Learned estimates of DFT results for materials that may not exist (not calculations):

Calculations on triclinic Zr3In2P4N2 (011) (space group P-1) (from the bulk band edges) with ML-r2SCAN yield an ionization energy of 4.8 eV.
With ML-r2SCAN+rVV10, we obtain for trigonal MgZnTeSe (space group P3m1) (temperature: 300) an average LTC at 300 K excluding isotope scattering, from r2SCAN Boltzmann transport calculations of 14 W/m·K.